- lanthanum iridium palladium arsenide (LaIrPdAs$_2$) (No. 129): ML-r²SCAN density 10.2 g/cm^3
- SrPt intermetallic (No. 189): ML-r²SCAN+rVV10 elastic modulus c$_{13}$ 39 GPa
- calcium lanthanum zirconium oxide (CaLa$_2$ZrO$_6$) (No. 148): ML-r²SCAN effective LO phonon energy ħω_LO 61.1 meV
- silver molybdenum antimonide (AgMo$_2$Sb$_6$) (No. 162): ML-r²SCAN energy of the lowest-lying plasmon 16.8 eV
- La8Si2Pb4Au (Pc): ML-r²SCAN −ε′/ε″ (633 nm) 0.00
- tetragonal BaTiO$_3$ (100)/cubic InAs (100) interface: ML-r²SCAN+rVV10 interfacial dipole -0.05 eV
- Bi$_2$O$_7$S (No. 1): ML-r²SCAN bulk modulus −V(∂P/∂V) 46 GPa
- Sc4BiSbAs2 (P2/m): ML-r²SCAN+rVV10 density of states at the Fermi level 0.158 per eV per atom
- Ca$_4$HoAl$_{15}$ intermetallic (No. 166): ML-r²SCAN interband contribution to ε$_2$ at 1.25 eV 40.4
- Pb2CaO2BrCl (Cm): ML-HSE predicted lowest direct bandgap 3.79 eV
- Sr7Hf(BO3)6 (R-3), Al on B's site, in the growth that favours it most: ML-r²SCAN with HSE06 band edges (remark: further charges may be stable) ΔE$_f$(q = 0) with the Fermi energy at the VBM 1.17 eV
- Os$_5$Sn$_2$Cu$_4$TiLa$_4$ (No. 123): ML-r²SCAN energy of the lowest-lying plasmon 13.5 eV
- hexagonal ScAl$_3$C$_3$ (0001)/cubic HgF$_2$ (110) heterojunction: ML-r²SCAN+rVV10 with HSE06 band edges ΔE$_c$ (ScAl$_3$C$_3$ relative to HgF$_2$) 1.02 eV
- lanthanum gold silicide (LaAuSi) (No. 119): ML-r²SCAN interband contribution to ε$_2$ at 2 eV 13.2
- Ca$_{10}$Al$_6$Ga$_9$Pt$_5$ intermetallic (No. 8): ML-r²SCAN unscreened plasma energy (minimum over polarisation directions) 1.77 eV
- BiSb$_4$Te$_2$ (No. 164): ML-r²SCAN σ$_{abs}$/V for a small spherical nanoparticle in water at λ = 700–1350 nm 2.05 μm²/μm³